This document contains no calculations or measurements, only machine-learned estimates of what each named method would give. Some random noise has been added.

In ML-estimated r2SCAN, the separation energy per unit area (after relaxation, impurity kept on the side that minimizes the energy) associated with Ta3N5(110) (pseudobrookite structure) coated with Pt(111), with B at a coverage of 0.88 ML at the boundary (remark: not checked against measurements) is 1.7 J m⁻².
The ML-estimated r2SCAN+rVV10 result for the work of separation after relaxation of the Na(110)-on-TiO2-terminated SrTiO3(001) (cubic perovskite structure) interface carrying B at an areal density of 14.0 nm^-2 (remark: this method failed a lab check: a work of adhesion's change between two substrates) is about 1.1 J m⁻².
The ML-estimated r2SCAN+rVV10 number for the relaxed separation energy per unit area of Ag(001) on PdCoO2(01-12) (delafossite structure) with 1.3e15 atoms/cm² of C where the two meet (remark: this method has passed no lab check, and failed one on pairs that react) is 1.05 J m⁻².
If ML-estimated r2SCAN is used for the V(110)/Y2O3(110) (bixbyite structure) interface after the addition of H at a coverage of 2/3 ML (remark: not checked against measurements), the resulting relaxed interfacial work of separation is 1.1 J m⁻².
The ML-estimated r2SCAN+rVV10 data give the separation energy per unit area (after relaxation, impurity kept on the side that minimizes the energy) for the Nb(110)-on-ZrO2(100) (polar orthorhombic hafnia structure) interface carrying 0.60 ML of Al (remark: this method failed a lab check: a work of adhesion's change between two substrates) as 1.79 J m⁻².
The ML-estimated r2SCAN+rVV10 number for the separation energy per unit area (after relaxation, impurity kept on the side that minimizes the energy) of the Rh(001)/PdCoO2(01-12) (delafossite structure) boundary decorated with 0.58 ML of S (remark: this method has passed no lab check, and failed one on pairs that react) is 0.90 J m⁻².
The ML-estimated r2SCAN value of the relaxed work of separation (cost per unit area of detaching the film, with the impurity on the more favourable face) for Sn(100)/Co-terminated CoSi(111) (FeSi structure) with a sheet density of 7.5e14 N atoms per cm² between film and substrate (remark: not checked against measurements) is 0.8 J m⁻².
For the CuAu(101)/ZrO2(001) (tetragonal zirconia structure) junction incorporating 8.5e14 H atoms per square centimetre (remark: not checked against measurements), the interfacial work of separation at the ML-estimated r2SCAN level of theory is 0.3 J m⁻².
Method: ML-estimated r2SCAN; property: interfacial work of separation (both surfaces relaxed, impurity retained by the one that binds it more strongly); structure: the Ag(111)/LaAlO3(10-14) (rhombohedral perovskite structure) boundary decorated with an amount of N equivalent to 1/3 ML (remark: not checked against measurements); value: 0.6 J m⁻².
Question: For the Pt3Sn(111)/Pd-terminated PdCoO2(0001) (delafossite structure) stack with Cr impurities at 1.0e15 cm⁻² between the layers (remark: not checked against measurements), what is the work of separation (relaxed, with the impurity staying on whichever surface gives the lower energy) in ML-estimated r2SCAN? Answer: about 3.6 J m⁻².
Within ML-estimated r2SCAN, the work of separation after relaxation for CoAl(110)/TiSi2(001) (C54 structure) with 12.8 atoms/nm² of N between film and substrate (remark: not checked against measurements) comes to 0.8 J m⁻².
The ML-estimated r2SCAN+rVV10 prediction for the relaxed separation work (lower of the values for leaving the impurity on the film or on the substrate) of Ir(001) on Al2O3(100) (β-gallia structure) with 1.1e15 B atoms per square centimetre where the two meet (remark: this method failed a lab check: a work of adhesion's change between two substrates) is 1.1 J m⁻².
Note that the ML-estimated r2SCAN+rVV10 relaxed interfacial work of separation for the interface between Pd(111) and BeO(10-10) (wurtzite structure) containing Cl at an areal density of 8.5 nm^-2 (remark: this method failed a lab check: a work of adhesion's change between two substrates) is 0.5 J m⁻².
With exchange and correlation described by ML-estimated r2SCAN, the relaxed separation work (lower of the values for leaving the impurity on the film or on the substrate) for a film of Ni(111) on ZrO2(001) (tetragonal zirconia structure) with 12.9 C atoms per square nanometre at the interface (remark: not checked against measurements) is 0.2 J m⁻².
